Neural-network predictions for possibly hypothetical materials.

ML-r²SCAN with HSE06's shift run on glassy 57HfO₂·34SiO₂·9ZrO₂ (remark: a learned potential made the glass; this method failed a lab check) finished: predicted Tauc optical gap = 5.66 eV